We used a machine-learned model to estimate what the named method would give for every value below; these are not calculations or measurements. Some random noise has been added.

Modelling Fe at an interstitial site at the plane of contact between ScRh3 and Si(110) (remark: an idealized interface) with estimated r2SCAN, one finds that the energy of segregation (dopant at the optimal interface site minus dopant in the semiconductor) is about -2.7 eV.
Entry for the Cr (bcc)/Si(001) interface with one F atom in an interstitial position (remark: an idealized interface): estimated r2SCAN segregation energy (minimum dopant energy over interface sites minus its energy within the semiconductor) = -2.1 eV.
Using estimated HSE06, we find that the pair binding energy (energy of the isolated neutral defects minus that of the neutral pair) for WSe2 monolayer containing one Ba atom in place of a host W atom and a vacancy left by a missing W atom as nearest neighbours is 1.67 eV.
Q: What is the estimated r2SCAN bulk-to-interface transfer energy (dopant energy at the best interface site minus that in the semiconductor) for the F interstitial at the interface of Si(001) with an overlayer of LaPd3 (remark: an idealized interface)? A: -1.3 eV.
The estimated r²SCAN+rVV10 number for the work of separation after relaxation of a layer of In(101) on a substrate of TaSi2(11-21) with 6.9e14 C atoms per square centimetre sandwiched between them (remark: this method has passed no lab check, and failed one on pairs that react) is 1.4 J m-2.
The predicted relaxed interfacial work of separation for Cu(111) on B-ended ZrB2(0001) with Ti at a coverage of 0.58 ML trapped beneath the film (remark: this method has passed no lab check, and failed one on pairs that react), using estimated r²SCAN+rVV10, is about 4.6 J m-2.
Result for Au(111) on MoN-ended MoN(11-20) with Cl impurities at 4.5e14 cm⁻² where the two meet (remark: not checked against measurements), estimated r2SCAN level, separation energy per unit area (after relaxation, impurity kept on the side that minimizes the energy): 0.0 J m-2.
Property: binding energy E_b (energy released on pairing) for neutral pair from neutral constituents; system: O on C's site next to interstitial Fe in 4H-SiC (P63mc); estimated HSE06 value: 2.5 eV.
For the incremental interstitial binding energy for Si containing the Al interstitial attached to a vacant site bordered by three Mg in substitutional positions (remark: all defects neutral), the estimated HSE06 value is 3.4 eV.
The estimated HSE06 functional places the binding energy of the complex for neutral pair from neutral constituents (positive if bound) for a Pt-for-Ge substitution next to Nb at an interstitial site in zinc-blende SiGe (chemically ordered alloy) at 2.0 eV.
What does estimated r2SCAN give for the segregation energy per atom (most stable interface position minus a position inside the semiconductor) of the V5Si3/SiGe(001) interface with Al occupying one Si site (remark: an idealized interface)? about -0.53 eV.
According to estimated HSE06, the pairing energy (neutral defects, positive means attraction) for P on C's site next to Sr on Si's site in 3C-SiC (F-43m) equals 1.4 eV.
Question: For the Y_{Ga}-Mg_{Ga} associate in monoclinic gallium oxide, what is the complex binding energy (neutral defects, positive means attraction) in estimated HSE06? Answer: 0.8 eV.
Estimated HSE06 association energy (energy cost of separating the pair) for neutral pair from neutral constituents for a complex of a Cr-on-Ge substitution and a S-on-Ge substitution in zincblende SiGe (ordered alloy structure): about 1.88 eV.
The predicted binding energy (> 0 is attractive) for neutral defects for the hydrogen-titanium pair (H$_{i}$–Ti$_{i}$) in AlAs, using estimated HSE06, is 2.4 eV.
